Estimates, from a fitted model

Columns: ML-estimated electron affinity [electron-volts]; ML-estimated polycrystalline bulk modulus [GPa]
HgBa3S4 = 2.5 45.8
W0.95Mo0.05F6 (Pnma) = 5.4 11.6
CuIn0.4Al0.6Se2 = 4.1 65
In4Ba3Se9 = 3.7 32.4
Ag0.15Cu0.85SbS2 = 3.4 46.5
Zn0.6Sn1.4N2 = 4.4 138
Zn3CeAs3 (Pnma, #62) = 3.7 67
SnH5CN2Cl3 = 3.4 11.2
SnZn2BaSe4 = 3.4 36.8
Sn0.5Zn1.5S2 = 3.8 48.3
TeSe2 = 4.6 19.2
Al2Fe = 3.6 134
Tl2BaGeSe4 = 3.9 25.5
BrSnZr2SN3 = 4.5 70
Tb2SiO5 = 1.3 113
Ca2CuO8P2 = 3.6 74
InCCl3O2F5 = 4.1 12.4
SrSe0.92S0.08 = 2.0 47.6
Zn2H6Y6N9I (Pnma, #62) = 2.0 87
BaGeS3 = 2.9 30.0
RbF0.99Cl0.01 = -0.46 28.0
HfS1.88Se0.12 (P-3m1, #164) = 5.0 39.1
K0.1Cs0.9Cl = -0.03 17.8
Sn0.96Ge0.04Se = 4.0 33.6
BaK2SnS4 (P31) = 2.5 24.0
Cu2HgGeO4 = 4.8 101
Zn2O = 4.0 79
Pd6Rb4S5 = 2.7 32.8
SnTl2BaS4 = 3.4 25.2
Sn0.9966Te0.95S0.05 = 4.2 37.7
Sc2NaF7 = 1.8 67
AlNa6As3 = 2.1 30.4